Surrogate-model predictions for real and hypothetical materials (not simulated directly).

| formula | method | remark | result |
|---|---|---|---|
| InP/In0.125Al0.5625Ga0.3125N on ZnO(10−10) | ML-HSE06 + SOC | this method failed a lab check | CBM of In0.125Al0.5625Ga0.3125N relative to InP 0.53 eV |
| Al0.5625Ga0.4375As0.1875Sb0.8125/Hg0.1875Zn0.8125Te on In0.555Ga0.445As(110) | ML-HSE06 + SOC | this method failed a lab check | CBM of Hg0.1875Zn0.8125Te relative to Al0.5625Ga0.4375As0.1875Sb0.8125 0.08 eV |
| InP/AlAs1−xSbx (x = 0.125) heterostructure, (001) orientation, at the in-plane lattice constant of GaAs | ML-HSE06 + SOC | this method failed a lab check | CBM of AlAs0.875Sb0.125 relative to InP 0.27 eV |
| AlAs/In0.1875Ga0.8125As0.5625P0.4375 heterostructure, (001) orientation, at the in-plane lattice constant of Al0.625Ga0.375As | ML-HSE06 + SOC | this method failed a lab check | CBM of In0.1875Ga0.8125As0.5625P0.4375 relative to AlAs -0.06 eV |
| Al0.9375Ga0.0625As0.3125P0.6875/GaP heterostructure, (001) orientation, at the in-plane lattice constant of In0.25Al0.75As | ML-HSE06 + SOC | this method failed a lab check | CBM of GaP relative to Al0.9375Ga0.0625As0.3125P0.6875 0.09 eV |
| InxAl1−xN (x = 0.3125)/In0.3125Al0.4375Ga0.25N heterostructure, (0001) orientation, at the in-plane lattice constant of GaN | ML-HSE06 + SOC | this method failed a lab check | CBM of In0.3125Al0.4375Ga0.25N relative to In0.3125Al0.6875N -0.20 eV |
| InxGa1−xAs (x = 0.3125)/GaP heterostructure, (110) orientation, at the in-plane lattice constant of AlP | ML-HSE06 + SOC | this method failed a lab check | CBM of GaP relative to In0.3125Ga0.6875As 0.58 eV |
| In0.375Ga0.625As0.875Sb0.125/InP heterostructure, (001) orientation, at the in-plane lattice constant of InP | ML-HSE06 + SOC | this method failed a lab check | CBM of InP relative to In0.375Ga0.625As0.875Sb0.125 0.28 eV |